Machine-learning estimates for real and hypothetical materials.

| crystal | space group | system | functional | remark | result |
|---|---|---|---|---|---|
| X1-Y$_{2}$SiO$_{5}$ | - | silicon-site vanadium, in the growth that favours it most | ML-r2SCAN with HSE06 band edges | further charges may be stable | formation energy with the Fermi level at midgap 0.37 eV |
| trigonal BaNa$_{2}$SiS$_{4}$ | P3$_{1}$21, no. 152 | $\mathrm{Ga_{Si}}$ defect, in the growth that favours it most | ML-r2SCAN with HSE06 band edges | further charges may be stable | formation energy with the Fermi level at midgap -0.25 eV |
| V2O5 | Pnma | Si on V's site | an ML model of the study of a defect (r2SCAN+rVV10, against HSE06's band edges) | further charges may be stable | formation energy of the defect with the Fermi level at mid-gap, under growth conditions that favour it 2.34 eV |
| orthorhombic LiMnS$_{2}$ | Pnnm, no. 58 | $\mathrm{S_{i}}$ defect, in the growth that favours it most | ML-r2SCAN+rVV10 with HSE06 band edges | further charges may be stable | formation energy with the Fermi level at midgap 1.60 eV |